Estimated by a model fitted to DFT

At the ML-estimated r²SCAN+rVV10 level, the P-62m Pt2Ge(11-21)/I4/mcm Ta5Si3(110) interface shows a W_sep of 4.4 J m⁻².
According to ML-estimated r²SCAN+rVV10, P21/m MoTe2(001) on Imma SiB3(010) (remark: this method failed a lab check: work of separation) has a W_sep of 0.6 J m⁻².
At the ML-estimated r²SCAN+rVV10 level, the I4/mmm MoSi2(001)/Pmmn Cu3Sn(100) interface shows a W_sep of 2.3 J m⁻².
According to ML-estimated r²SCAN+rVV10, the Pm-3m TiRe(100)/Fm-3m YH2(111) interface has a W_sep of 3.1 J m⁻².
At the ML-estimated r²SCAN+rVV10 level, the Pm-3m YB6(111)/Pm-3m YPt3(110) interface shows a W_sep of 3.3 J m⁻².
At the ML-estimated r²SCAN+rVV10 level, Pm-3m Ca3BiN(110) on Pm-3m KTaO3(110) shows a W_sep of 0.9 J m⁻².
At the ML-estimated r²SCAN+rVV10 level, the R-3m MoB2(10-14)/Pm-3m TmMg(100) interface shows a W_sep of 3.3 J m⁻².
At the ML-estimated r²SCAN+rVV10 level, the P4_132 Ta3Al2C(100)/Fm-3m SrSe(100) interface (remark: this method failed a lab check: work of separation) shows a W_sep of 1.1 J m⁻².
According to ML-estimated r²SCAN+rVV10, the Cmcm YGe3(010)/P-3m1 Ho2O2Se(0001) interface (remark: this method failed a lab check: work of separation) has a W_sep of 1.6 J m⁻².
According to ML-estimated r²SCAN+rVV10, the P4_2/nmc ZrO2(001)/Pna2_1 BiInO3(110) interface has a W_sep of 1.1 J m⁻².
According to ML-estimated r²SCAN+rVV10, the Pm-3m Sc3InN(100)/I4_1/amd Mo2N(001) interface has a W_sep of 4.4 J m⁻².
At the ML-estimated r²SCAN+rVV10 level, the P4_2/mnm IrO2(100)/P6_3/mmc Ru2B3(10-10) interface shows a W_sep of 3.6 J m⁻².
At the ML-estimated r²SCAN+rVV10 level, Pt3Sn(111) on HfSiO4(101) (zircon structure) (remark: this method failed a lab check: a work of adhesion's change between two substrates) shows a W_sep of 1.3 J m⁻².
According to ML-estimated r²SCAN+rVV10, the Im-3m Nb(110)/Pnma Li3PO4(110) interface (remark: this method failed a lab check: work of separation) has a W_sep of 0.8 J m⁻².
According to ML-estimated r²SCAN+rVV10, the I4/mmm In(101)/P2_13 CoSi(100) interface has a W_sep of 1.9 J m⁻².
At the ML-estimated r²SCAN+rVV10 level, the TiN(001)/Si-ended W5Si3-type W5Si3(110) interface (remark: this method has passed no lab check, and failed one on pairs that react) shows a W_sep of 1.4 J m⁻².
According to ML-estimated r²SCAN+rVV10, Cmcm NbB(111) on P4/mmm TiAl(001) has a W_sep of 5.2 J m⁻².
According to ML-estimated r²SCAN+rVV10, the Pa-3 CuS2(110)/P6_3mc ZnO(11-20) interface (remark: this method failed a lab check: work of separation) has a W_sep of 0.7 J m⁻².
At the ML-estimated r²SCAN+rVV10 level, the Pm-3m HfRu(110)/P4_2/mnm GeO2(100) interface (remark: this method failed a lab check: work of separation) shows a W_sep of 2.5 J m⁻².
According to ML-estimated r²SCAN+rVV10, Fm-3m Co2FeAl(110) on P-6m2 NbN(10-10) has a W_sep of 2.8 J m⁻².
According to ML-estimated r²SCAN+rVV10, the C2/m NbTe2(20-1)/P6/mmm YSi2(10-11) interface has a W_sep of 0.6 J m⁻².
According to ML-estimated r²SCAN+rVV10, the Pnma BaCu2Se2(001)/R-3c TeO3(0001) interface has a W_sep of 2.5 J m⁻².
At the ML-estimated r²SCAN+rVV10 level, the P6/mmm ThIr5(0001)/Im-3m Na(111) interface shows a W_sep of 2.3 J m⁻².
According to ML-estimated r²SCAN+rVV10, the Im-3m Ta(110)/R-3c Al2O3(01-12) interface (remark: this method failed a lab check: work of separation) has a W_sep of 2 J m⁻².